Estimates for ideal, clean interfaces

PbSb2O6(11-20) covered by hexagonal GaN(10-10) was studied in ML-r2SCAN+rVV10, where its work per unit area to separate the interface into two free surfaces equals 2.1 J/m2. Within ML-r2SCAN+rVV10, cubic ZnS(100) covered by NbTe2(10-1) (remark: this method failed a lab check: work of separation) is found to have a work per unit area to separate the interface into two free surfaces of 0.35 J/m2. Ca(001) on N-ended TaN(0001) (tungsten carbide structure) was studied in ML-r2SCAN+rVV10 (remark: this method has passed no lab check, and failed one on pairs that react), where its reversible work per unit area to separate the interface into two free surfaces equals 4.12 J/m2. SrS(100) covered by MgB4(001) was studied in ML-r2SCAN+rVV10, where its work per unit area to separate the interface into two free surfaces equals 0.91 J/m2. Within ML-r2SCAN+rVV10, YCuO2(10-10) covered by cubic ZnS(110) is found to have a work per unit area to separate the interface into two free surfaces of 0.75 J/m2. Ta5B6(010) covered by YSe(100) was studied in ML-r2SCAN+rVV10, where its work per unit area to separate the interface into two free surfaces equals 2.56 J/m2. Within ML-r2SCAN+rVV10, Au2O3(110) covered by CdTe(110) is found to have a work per unit area to separate the interface into two free surfaces of 1.88 J/m2. a La(001) coating on α-silicon nitride-type Si3N4(10−10) was studied in ML-r2SCAN+rVV10 (remark: this method failed its lab check), where its reversible work per unit area to separate the interface into two free surfaces equals 3.52 J/m2.